Estimates, from a fitted model

Each compound, then its ML-estimated optical refractive index
Y2MnTiO6: 2.18
Cs8SnSb4: 2.98
Zn0.986Te0.6795S0.0755Sb0.259: 3.02
cubic Na0.6K0.4CdF3 (Pm-3m, No. 221): 1.43
Al2SiO2.4F3.6H0.09: 1.53
CsBiO2: 1.97
PrH14I0.18Cl2.82O7: 1.58
P2Au9BrO18: 2.44